Surrogate-model predictions

Compound  Functional  Remark  Work of separation [J/m²]
Ni(001) on YAlO3(010) (orthorhombic perovskite structure)  ML-r²SCAN+rVV10  this method failed a lab check: a work of adhesion's change between two substrates  2.31
Pd3Sn (100) on Gd2BiO2 (001)  ML-r²SCAN+rVV10  -  3.5
RuS2 (100) on GeS (100)  ML-r²SCAN+rVV10  -  0.53
Nb6C5 (110) on Sr (0001)  ML-r²SCAN+rVV10  -  2.18
B-ended ScB2 (11−21) (aluminium diboride structure) with a Sr (111) overlayer  ML-r²SCAN+rVV10  this method has passed no lab check, and failed one on pairs that react  2.22
TiSb2 (101) on SrBi2Ta2O9 (100)  ML-r²SCAN+rVV10  this method failed a lab check: work of separation  1.6
RuB2 (100) on FeB (001)  ML-r²SCAN+rVV10  -  3.43
Ti2AlN (0001) on Ru4Si3 (001)  ML-r²SCAN+rVV10  -  5.08